Machine-learning estimates, not calculations

| Compound | Space group | Case | Functional | Result |
|---|---|---|---|---|
| 4H-SiC | P63mc | B_C-F_i complex | ML-HSE06 | binding energy (attraction positive) for B_C(-1) + F_i(+1) → B_C–F_i(0) 1.9 eV |
| monoclinic HfO2 | - | As on Hf's site next to Li on Hf's site | ML-HSE06 | energy gain upon As_Hf(+1) + Li_Hf(-3) → As_Hf–Li_Hf(-2) 1.21 eV |
| wurtzite BeO | - | substitutional gallium on the beryllium sublattice next to substitutional yttrium on the beryllium sublattice | ML-estimated HSE06 | association energy for Ga_Be(+1) + Y_Be(+1) → Ga_Be–Y_Be(+2) -0.63 eV |
| silicon | - | extra, interstitial Ni atom beside an extra, interstitial Li atom | estimated HSE06 | binding energy for E_F pinned at the conduction band's bottom 0.08 eV |
| cubic GaAs | - | nearest-neighbor pair of Mn at a Ga site and a F atom occupying an As site | ML-estimated HSE06 | binding energy (positive if they attract) (between neutral defects) 1.46 eV |
| wurtzite AlN | - | nearest-neighbor pair of substitutional manganese on the aluminum sublattice and lanthanum on the aluminum site | ML-estimated HSE06 | fixed-charge binding energy (q = 0) 0.36 eV |
| Ge-I | - | tellurium substituting for germanium beside fluorine on the germanium site | ML-estimated HSE06 | fixed-charge binding energy for F_Ge(-1) + Te_Ge(+2) + 2 e⁻ → F_Ge–Te_Ge(-1) 2.06 eV |
| theta-Al2O3 | C2/m | substitutional In on the Al sublattice next to a Ni_i interstitial | surrogate HSE06 | binding energy with pair and constituents neutral 0.31 eV |
| zinc-blende InP | - | Sr_In-Ni_i pair | ML-HSE06 | binding energy (positive if they attract) (Sr_In(-1) + Ni_i(+1) → Sr_In–Ni_i(0)) 0.59 eV |
| Si2N2O | Cmc21 | H interstitial with the Te-on-N substitution as its nearest neighbour | ML-estimated HSE06 | binding energy (Fermi level at mid-gap) 0.77 eV |
| zircon, ZrSiO4 | - | Ta on Si's site next to interstitial H | ML-predicted HSE06 | Fermi-level-dependent binding energy at the valence band's top -0.21 eV |
| wurtzite GaN | - | K replacing a Ga atom beside a Cd_Ga substitution | surrogate HSE06 | binding energy for Cd_Ga(-1) + K_Ga(0) → Cd_Ga–K_Ga(-1) 0.35 eV |